{"compound": "Al-Ge-O glass (cation ratio Al:Ge = 81:19)", "method": "ML-r2SCAN with HSE06's shift", "remark": "a learned potential made the glass; this method failed a lab check", "estimated Tauc gap [eV]": 4.8}
{"compound": "germanium tungsten gallium tin oxide glass (Ge0.34W0.23Ga0.22Sn0.21O2.12)", "method": "ML-r2SCAN with HSE06's shift", "remark": "a learned potential made the glass; this method failed a lab check", "estimated Tauc gap [eV]": 4.1}
{"compound": "amorphous Si55Y24Mg18Zr3 oxide", "method": "ML-r2SCAN with HSE06's shift", "remark": "a learned potential made the glass; this method failed a lab check", "estimated Tauc gap [eV]": 6.2}
{"compound": "amorphous Hf50Mg46Ti4 oxide", "method": "ML-r2SCAN with HSE06's shift", "remark": "a learned potential made the glass; this method failed a lab check", "estimated Tauc gap [eV]": 4.8}
{"compound": "Te-Si-S-W glass (22 at.% Si, 21 at.% S and 17 at.% W, balance Te)", "method": "ML-r2SCAN with HSE06's shift", "remark": "a learned potential made the glass; this method failed a lab check", "estimated Tauc gap [eV]": 1.3}
{"compound": "Al-B-Ti-O glass (cation ratio Al:B:Ti = 77:16:7)", "method": "ML-r2SCAN with HSE06's shift", "remark": "a learned potential made the glass; this method failed a lab check", "estimated Tauc gap [eV]": 4.3}
{"compound": "amorphous As39Se32La21S8", "method": "ML-r2SCAN with HSE06's shift", "remark": "a learned potential made the glass; this method failed a lab check", "estimated Tauc gap [eV]": 1.6}
{"compound": "amorphous Ni89Ti8Al3 oxide", "method": "ML-r2SCAN with HSE06's shift", "remark": "a learned potential made the glass; this method failed a lab check", "estimated Tauc gap [eV]": 4.0}
{"compound": "amorphous Hf59Ta41 oxide", "method": "ML-r2SCAN with HSE06's shift", "remark": "a learned potential made the glass; this method failed a lab check", "estimated Tauc gap [eV]": 4.9}
{"compound": "silicon niobium titanium oxide glass (Si0.4Nb0.33Ti0.27O2.165)", "method": "ML-r2SCAN with HSE06's shift", "remark": "a learned potential made the glass; this method failed a lab check", "estimated Tauc gap [eV]": 4.4}
{"compound": "melt-quenched amorphous Hf–Ba–Al–O–N (26.5 at.% Hf, 11.1 at.% Ba, 5.1 at.% Al, 28.7 at.% O and 28.7 at.% N)", "method": "ML-r2SCAN with HSE06's shift", "remark": "a learned potential made the glass; this method failed a lab check", "estimated Tauc gap [eV]": 3.2}
{"compound": "amorphous Bi90Er10 oxynitride with 50% N", "method": "ML-r2SCAN with HSE06's shift", "remark": "a learned potential made the glass; this method failed a lab check", "estimated Tauc gap [eV]": 2.0}